Surrogate-model predictions

ThN(110) deposited on Bi12GeO20(110) by ML-predicted r2SCAN+rVV10 (remark: this method failed a lab check: work of separation) → work of separation W_sep 3.11 J/m²